Estimates, from a fitted model

For each compound: ML-estimated band gap [eV]; ML-estimated volume per atom V₀ [Å³]; ML-estimated α_L [10⁻⁶/K]; ML-estimated Debye characteristic temperature [K]
HgI0.3F0.7, 2.3 22.9 40.3 130
Sr3LaYS6, 2.9 25.5 13.2 290
orthorhombic Na2CaSe2 (Ibam), 3.5 25.7 24.4 280
Sn2Sb2Te2S3, 0.79 27.7 15.9 190
CsEr2Tl3O5, 2.7 19.21 14.9 200
TiSeO, 0.51 17.16 14.2 300
hexagonal Zn0.16Cd0.84S (P63mc), 2.6 24.2 4.3 230
InC3S3, 2.6 20.2 19.4 190
Cu0.88O16Rb1.54Ti7.12, 2.3 12.48 9.1 510
Na0.03K2.97Sb, 1.1 42.1 36.0 180
Sb0.03BP0.97, 2.1 11.98 3.1 920
BaLiAs, 1.3 26.9 17.7 260
monoclinic InAgSeS (Cc), 1.6 25.5 5.4 180
Bi4Se7Sn, 0.40 28.2 15.7 170
Gd0.98Eu0.01Tb0.01Bi0.1Al0.9O3, 5.7 10.75 8.2 560
Ca3InP2.7As0.3, 1.5 24.0 13.6 340
monoclinic Ag2CdS3SiTe (Cm), 2.1 23.7 7.2 200
BeSiSb2, 1.2 24.0 5.6 340
Sr1.94Ca0.06YNbO6, 3.9 14.00 8.7 470
triclinic Ge4B4Os (P1), 1.4 12.27 7.6 510
cubic ZrGeRu2 (Fm-3m), 0.25 14.93 8.2 430
NaTa3(BiO3)4, 3.4 13.83 8.8 310
H5SbZn, 3.2 14.20 24.8 220
CuAlTeSe, 2.3 24.1 8.4 250